In place of calculations or measurements, all entries below give a machine-learned model's estimate of what the named method would yield. Some random noise has been added.

Next is a complex of Pt on a host lattice site and the Ru_i defect at nearest-neighbour separation in germanium, where ML-estimated HSE06 puts the pair binding energy (neutral charge states, negative if unbound) at 1.7 eV.
When an extra Mo atom between lattice sites bound to a dopant-vacancy complex of composition Sb4V in silicon (remark: all defects neutral) is treated with ML-estimated HSE06, the interstitial trapping energy is 1.9 eV.
ML-estimated HSE06 predicts the defect binding energy (pair and separate parts all uncharged, positive means bound) for the nearest-neighbour pair of Zr occupying one Ge site and one Hf atom in place of a host Si atom in SiGe, ordered as zinc blende (the real alloy is random) to be 2.6 eV.
Q: What is the ML-estimated HSE06 defect-defect binding energy for a substitutional Sn atom in the first coordination shell of the F-on-Ge substitution in germanium (remark: all defects neutral)? A: 0.9 eV.
The ML-estimated HSE06 sequential binding energy (energy with which the preformed neutral cluster holds one further neutral interstitial) for the complex formed when interstitial C joins a vacancy whose nearest neighbours include three N in Si is 1.30 eV.
Within the ML-estimated HSE06 approximation, the neutral-pair binding energy for bulk 2H-MoS2 with an interstitial C atom sitting right next to the Fe interstitial takes the value 1.9 eV.
Applied to the MoN/Si(001) heterointerface hosting one Pt atom in an interstitial position (remark: an idealized interface), ML-estimated r2SCAN gives the best-site segregation energy (interface minus semiconductor interior) as -0.7 eV.
For one Ni atom in an interstitial position next to substitutional Ag on the Sc site in Sc2O3 (remark: all defects neutral), ML-estimated HSE06 gives the defect-pair binding energy as 5.5 eV.
